These calculated values have been blurred a little, so none is exact

crystal & space group & case & functional & remark & result \\
\hline
cubic In₂O₃ & - & Oᵢ–Ti(In) complex & approximate HSE06 & - & transition level above valence band (+2/+1) 0.8 eV \\
baddeleyite-type HfO₂ & - & Nb(Hf)–C(O) complex & approximate HSE06 & - & transition level above valence band (+4/+3) 2.45 eV \\
alpha-quartz SiO2 & P3221 & As on Si's site next to interstitial O & approximate HSE06 & - & transition level above valence band (0/-1) 3.01 eV \\
GaN & - & Fᵢ–Fᵢ complex & approximate HSE06 & the host may rearrange around F_i–F_i(+1) & transition level above valence band (+1/-1) 1.77 eV \\